## Cs2CdCl4 (cesium cadmium chloride) (Pnma, No. 62)
ML-r2SCAN+rVV10 results
T_D derived from the average phonon frequency: 204 K

## Rh7Ga3 intermetallic (P63mc, No. 186)
ML-DFT (r2SCAN) results
T_D derived from the average phonon frequency: 307 K

## K2Mo3O9(SeO3) (P63, No. 173)
ML-DFT (r2SCAN) results
T_D derived from the average phonon frequency: 707 K

## K2SnSe3 (potassium tin selenide) (P2/m, No. 10)
ML-DFT (r2SCAN) results
T_D derived from the average phonon frequency: 226 K

## CuFeCr4S8 (F-43m)
ML-DFT (r2SCAN) results
T_D derived from the average phonon frequency: 471 K

## Be2SnSiAs4 (I-4, No. 82)
ML-DFT (r2SCAN) results
T_D derived from the average phonon frequency: 514 K

## Ga2AgBP2Se3O6 (C2, No. 5)
ML-r2SCAN+rVV10 results
T_D derived from the average phonon frequency: 772 K

## CdRh2O4 (cadmium rhodium oxide) (Fd-3m, No. 227)
ML-r2SCAN+U results
T_D derived from the average phonon frequency: 717 K

## Mg12MnCu2Ni3 intermetallic (Pmmm, No. 47)
ML-DFT (r2SCAN) results
T_D derived from the average phonon frequency: 368 K

## NiP2 (nickel phosphide) (Cmce, No. 64)
ML-DFT (r2SCAN) results
T_D derived from the average phonon frequency: 566 K

## Mn4RhFe (F-43m)
ML-DFT (r2SCAN) results
T_D derived from the average phonon frequency: 352 K

## Ga2SiO4Cl2 (Pnma, No. 62)
ML-DFT (r2SCAN) results
T_D derived from the average phonon frequency: 751 K